Machine-learning estimates, not calculations

Ca₃PN(100) (Pm3̄m)/SrCaSi(100) (Pnma) stack / estimated r2SCAN+rVV10 / work of separation 1.39 J m⁻²
HfGe₂(001) (Cmcm)/Cr₂AlC(0001) (P6₃/mmc) stack / estimated r2SCAN+rVV10 / work of separation 4.14 J m⁻²
Mo(110) (Im3̄m)/Rb₂Te(110) (Fm3̄m) stack / estimated r2SCAN+rVV10 (remark: this method failed a lab check: work of separation) / work of separation 0.96 J m⁻²
GaN(110) (F4̄3m)/HfO₂(110) (Fm3̄m) stack / estimated r2SCAN+rVV10 / work of separation 1.72 J m⁻²
Ce(001) on top of YB-terminated aluminium diboride-structured YB₂(112̄1) / estimated r2SCAN+rVV10 (remark: this method has passed no lab check, and failed one on pairs that react) / work of separation 2.57 J m⁻²
LaRh(001) (Cmcm)/Pd₃B(001) (Pnma) stack / estimated r2SCAN+rVV10 / work of separation 2.96 J m⁻²
Nd(0001) (P6₃/mmc)/Ga₂O₃(011̄2) (R3̄c) stack / estimated r2SCAN+rVV10 (remark: this method failed a lab check: work of separation) / work of separation 2.45 J m⁻²
AlP(110) (F4̄3m)/InSb(100) (F4̄3m) stack / estimated r2SCAN+rVV10 / work of separation 0.71 J m⁻²
Pb₂ZrTiO₆(100) (I4mm) [perovskite (110)]/RbAu(110) (Pm3̄m) stack / estimated r2SCAN+rVV10 / work of separation 0.83 J m⁻²
PdTe₂(0001) (P3̄m1)/LaMg(110) (Pm3̄m) stack / estimated r2SCAN+rVV10 / work of separation 2.07 J m⁻²
Cu(110) (Fm3̄m)/ScSb(100) (Fm3̄m) stack / estimated r2SCAN+rVV10 / work of separation 1.85 J m⁻²
ZrCoBi(110) (F4̄3m)/MoSe₂(0001) (P6₃/mmc) stack / estimated r2SCAN+rVV10 / work of separation 0.59 J m⁻²
W₂B(001) (I4/mcm)/InGaO₃(0001) (P6₃/mmc) stack / estimated r2SCAN+rVV10 (remark: this method failed a lab check: work of separation) / work of separation 3.15 J m⁻²
Al(111) (Fm3̄m)/CaMg₂N₂(101̄1) (P3̄m1) stack / estimated r2SCAN+rVV10 (remark: this method failed a lab check: work of separation) / work of separation 0.98 J m⁻²
Pt₂Si(100) (I4/mmm)/Ta₂AlC(0001) (P6₃/mmc) stack / estimated r2SCAN+rVV10 / work of separation 4.64 J m⁻²
CaTi₂O₄(001) (Cmcm)/Zr₃GeO₈(001) (I4̄2m) stack / estimated r2SCAN+rVV10 (remark: this method failed a lab check: work of separation) / work of separation 2.12 J m⁻²
ZrIr₃(111) (Pm3̄m)/K₃Bi(0001) (P6₃/mmc) stack / estimated r2SCAN+rVV10 (remark: this method failed a lab check: work of separation) / work of separation 1.35 J m⁻²
RbHoS₂(0001) (R3̄m)/Sm₂O₂Te(101) (I4/mmm) stack / estimated r2SCAN+rVV10 / work of separation 0.75 J m⁻²
Im-3m Ta(110) on Cmcm TiSi2(021) / estimated r2SCAN+rVV10 / work of separation 4.04 J m⁻²
Pm-3m MgPd(110) on Pa-3 SrN2O6(110) / estimated r2SCAN+rVV10 (remark: this method failed a lab check: work of separation) / work of separation 0.59 J m⁻²
Au(100) (Fm3̄m)/Ag₂SO₄(111) (Fddd) stack / estimated r2SCAN+rVV10 (remark: this method failed a lab check: work of separation) / work of separation 1.22 J m⁻²
Pd₃S(110) (Cmcm)/Be(0001) (P6₃/mmc) stack / estimated r2SCAN+rVV10 / work of separation 2.88 J m⁻²
TiNiSn(110) (F4̄3m)/Cu₂SiS₃(010) (Cc) stack / estimated r2SCAN+rVV10 / work of separation 1.99 J m⁻²
ZrO₂(111) (Fm3̄m)/InN(0001)B (P6₃mc) stack / estimated r2SCAN+rVV10 / work of separation 2.27 J m⁻²
Mo₂C(010) (Pbcn)/AlPO₄(101̄0) (P3₁21) stack / estimated r2SCAN+rVV10 (remark: this method failed a lab check: work of separation) / work of separation 1.5 J m⁻²
RbErO₂(0001) (R3̄m)/MgSiAs₂(001) (I4̄2d) stack / estimated r2SCAN+rVV10 / work of separation 0.34 J m⁻²
P63/mmc WB2(10-12) on Pm-3m Ti3AlN(100) / estimated r2SCAN+rVV10 / work of separation 3.94 J m⁻²
ScSe(100) (Fm3̄m)/Na(100) (Im3̄m) stack / estimated r2SCAN+rVV10 / work of separation 0.44 J m⁻²
Hf(101̄0) (P6₃/mmc)/TaSe₃(101̄) (P2₁/m) stack / estimated r2SCAN+rVV10 / work of separation 2.3 J m⁻²
P-421c Pd4S(110) on R-3m Sb2Te3(0001) / estimated r2SCAN+rVV10 (remark: this method failed a lab check: work of separation) / work of separation 1.57 J m⁻²
Cd(0001) on top of Mo-terminated A15-structured Mo₃Si(001) / estimated r2SCAN+rVV10 (remark: this method has passed no lab check, and failed one on pairs that react) / work of separation 2.21 J m⁻²
Yb(111) (Fm3̄m)/Ru(0001) (P6₃/mmc) stack / estimated r2SCAN+rVV10 / work of separation 3.27 J m⁻²